These calculated values have been blurred a little, so none is exact.

With exchange and correlation described by approximate r2SCAN meta-GGA, the segregation energy from bulk Si0.75Ge0.25 for As_Ge or As_Si at the Si0.75Ge0.25/Si(110) interface (incorporated dose: 1.19x10^14 at/cm2) (remark: the alloy is an ordered stand-in) is 0.0 eV.
Note on indium substituted for germanium or silicon at the interface of Ge grown on Si(001) (incorporated dose: 0.84x10^14 at/cm2): dopant segregation energy (interface minus Ge bulk) with approximate r2SCAN meta-GGA is about 0.11 eV.
For a system consisting of Ge on Zr's site next to N on O's site in monoclinic ZrO2 (P21/c), the approximate r2SCAN meta-GGA lowest energy found at a separation of 4.63 Å relative to the nearest-neighbor pair (charge state -1) is 0.24 eV.
For the metastable (3+/2+) CTL below the CBM of a pair made of a Ca-on-Zr substitution and a C-on-O substitution in monoclinic ZrO2 (#14) (remark: the host may rearrange around C_O–Ca_Zr(+2)), approximate HSE06 hybrid DFT yields 2.88 eV.
Here the migration energy barrier along the [0 1 0] direction for V_{Ti}-mediated Mg_{Ti} diffusion in anatase TiO2 (#141, charge state -6) (remark: The guest and the vacancy have formal charges of one sign, so they may repel, and be kept together only by the definition) is given by approximate r2SCAN meta-GGA as about 2.27 eV.
We consider 1L-PtSTe/1L-WS2, for which the approximate r²SCAN+rVV10 with HSE06 band edges CBO (PtSTe relative to WS2) is about -0.02 eV.
The table lists the approximate r²SCAN+rVV10 with HSE06 band edges VBO (HfS2 relative to ZrNI) for ZrNI on HfS2 (remark: this method failed a lab check: barrier for holes) as -1.66 eV.
This section concerns La on Hf's site next to Mg on Hf's site in HfO2 (Pca21), whose association energy (energy cost of separating the pair) for Fermi level in the middle of the gap in approximate HSE06 hybrid DFT is 0.37 eV.
Going by approximate PBE0, the association energy (energy cost of separating the pair) for Ca_{Al} (q = -1) + Ga_{Al} (q = -2) ⇌ (Ca_{Al}–Ga_{Al}) (q = -3) for a pair made of a Ga-on-Al substitution and a Ca-on-Al substitution in alpha-Al2O3 (remark: some electrons of Ca_Al–Ga_Al(-3) may be the host's own; some electrons of Ga_Al(-2) may be the host's own) should be -0.40 eV.
The approximate HSE06 hybrid DFT metastable (3+/2+) CTL above the VBM for a N-on-O substitution in monoclinic ZrO2 is 1.11 eV.
Going by approximate HSE06 hybrid DFT, the association energy (energy cost of separating the pair) for neutral pair from neutral constituents for a pair made of the C self-interstitial and substitutional Mg in cubic diamond (C) (remark: Mg_C–C_i(0) has rearranged away from the named sites) should be 5.18 eV.
For B on Ga's site next to C on N's site in wurtzite GaN (P63mc) (remark: B_Ga–C_N(+3) has rearranged away from the named sites; the host may rearrange around C_N(+3)), the association energy (energy cost of separating the pair) for B_{Ga} (q = 0) + C_{N} (q = +3) ⇌ (B_{Ga}–C_{N}) (q = +3) expected from approximate HSE06 hybrid DFT is 2.29 eV.
